# Output of a DFT surrogate for known or invented materials (not first-principles results)

We ran ML-r²SCAN on YPtSn₂Ga (space group No. 44) and found that its bare plasma frequency ωpl is 3.96 eV.

When amorphous 84.7SiO₂·13.3HfO₂·2B₂O₃ is calculated with ML-r2SCAN with HSE06's shift (remark: a learned potential made the glass; this method failed a lab check), the predicted optical band gap (Tauc) is 6.62 eV.

When Mn₂VO₄(OH) (space group No. 62) is calculated with ML-r2SCAN+U and HSE06, the total (electronic + ionic) dielectric constant is 10.9.

When V migration by the vacancy mechanism in Hf3VCu2F9 (space group C2/m) (path: the easiest) is calculated with ML-r2SCAN on a learned potential's paths, the barrier height for migration is 1.63 eV.

We ran ML-r2SCAN+rVV10 on the (112̄0) face of La₈SiTe₄S₃ (space group No. 166) and found that its workfunction is 2.85 eV.

When RhTe₂ in contact with BP(001) is calculated with ML-r²SCAN, the interfacial energy γ is 0.95 J/m².

When the β-Al₀.₂₅In₀.₅Ga₁.₂₅O₃/β-AlIn₀.₅Ga₀.₅O₃ heterojunction on β-Al₀.₂₅Ga₁.₇₅O₃(2̄01) is calculated with an ML model of a dielectric-dependent hybrid + SOC (remark: this method failed a lab check), the CBO (β-AlIn₀.₅Ga₀.₅O₃ relative to β-Al₀.₂₅In₀.₅Ga₁.₂₅O₃) is 0.33 eV.

We ran ML-r2SCAN+rVV10 with HSE06 band edges on the MgWO₄(1̄11)/Ga(010) interface and found that its barrier height ΦBn is 0.65 eV.

When Nb₄PtTa₂N (space group No. 48) is calculated with ML-r²SCAN, the modulus of elasticity in shear is 103 GPa.

When rhombohedral CrGeTe₃(0001) grown on orthorhombic RuAl₂(101) is calculated with ML-r2SCAN+rVV10 with HSE06 band edges, the VBO (CrGeTe₃ relative to RuAl₂) is -0.62 eV.

When an indium atom occupying a cadmium lattice site in Cd₃Se₂S (space group No. 9) is calculated with ML-HSE (remark: further charges may be stable), the (+1/0) defect level above the top of the valence band is 1.68 eV.

When amorphous 76.5SiO₂·20.4Al₂O₃·3.1Ta₂O₅ is calculated with an ML model of a learned potential, the density ρ is 2.61 g cm⁻³.

We ran ML-r2SCAN+rVV10 with HSE06 band edges on the Li₃PO₄(010)/CoAl(110) interface and found that its barrier height ΦBn is 4.24 eV.

When Sr₆Lu₂Mg₇Pt₆ (space group No. 71) is calculated with ML-r²SCAN, the predicted bandgap energy is 0.00 eV.

When the (1 1 2) face of ordered In₀.₅Al₀.₅P (space group No. 115) is calculated with ML-r2SCAN+rVV10, the ionization potential (IP) is 5.72 eV.

When the (1 0 0) face of HfTi₂N (space group No. 65) is calculated with ML-r²SCAN, the nitrogen adsorption energy calculated with the r²SCAN functional is -3.12 eV.

We ran ML-r²SCAN on a neutral O vacancy in SnNd2PdO7 (space group Imma) (O-rich) and found that its E_f is 2.32 eV.

When the Nb₃Al/amorphous ZrO₂ interface is calculated with ML-r²SCAN (remark: a learned potential made the glass), the unrelaxed W_sep is 2.69 J/m².

When In₆Te₂Ir₃Pd (space group No. 123) is calculated with ML-r²SCAN, the modulus of elasticity in shear is 34.5 GPa.

When Ti₂Ga₂N (space group No. 11) is calculated with ML-r²SCAN, the bare plasma frequency ωpl is 3.22 eV.

We ran ML-r2SCAN with HSE06's shift on amorphous Hf60Y22Al18 oxynitride with 42% N (remark: a learned potential made the glass; this method failed a lab check) and found that its predicted optical band gap (Tauc) is 3.54 eV.

We ran ML-r2SCAN with HSE06 band edges on CoSn₂ in contact with AlGaN₂(0001̄) (remark: this method failed a lab check) and found that its barrier height ΦBn is 2.51 eV.

We ran ML-HSE on Y20Zr9As32 (space group R32) and found that its ΔEf is -1.50 eV/atom.

When orthorhombic LaGaO₃(110) grown on rhombohedral B(112̄0) is calculated with ML-r2SCAN+rVV10 with HSE06 band edges, the VBO (LaGaO₃ relative to B) is -4.29 eV.